Output of a DFT surrogate for materials that may not exist

| Crystal | Space group | Functional | Remark | Result |
|---|---|---|---|---|
| amorphous C46Si54 at 2.180 g/cm³ | - | ML-r2SCAN+rVV10 | a learned potential made the glass; the potential biases the coordination | average atomic coordination 3.8 |
| Mg2NiIrO6 | Fm-3m | ML-r2SCAN+U and HSE06 | - | total IR intensity 10285 km/mol |
| SrRh6In3Sb | R3 | ML-r2SCAN meta-GGA | - | Q_LSP (−ε′/ε″) at 633 nm 0.16 |
| Ti5NbPt6 | Immm | ML-r2SCAN meta-GGA | - | second-order elastic constant C12 159 GPa |